- Sr4B3ReO12 [No. 5]: ML-HSE06 hybrid DFT predicted band-gap energy 3.44 eV
- Zn2TlCs2Sb2P15 [No. 194]: ML-evGW0 predicted band-gap energy 1.69 eV
- CrCs3O4 [No. 39]: ML-HSE06 hybrid DFT predicted band-gap energy 2.47 eV
- NbTaSe [No. 129]: ML-HSE06 hybrid DFT predicted band-gap energy 0.00 eV
- RbBMo2O8 [P-3m1]: ML-HSE06 hybrid DFT predicted band-gap energy 5.26 eV
- RbCsSe [No. 129]: ML-HSE06 hybrid DFT predicted band-gap energy 2.83 eV
- C12H7BrN2O2S [No. 2]: ML-HSE06 hybrid DFT predicted band-gap energy 3.03 eV
- Th5Sc10H4O20F6 [No. 12]: ML-HSE06 hybrid DFT predicted band-gap energy 4.38 eV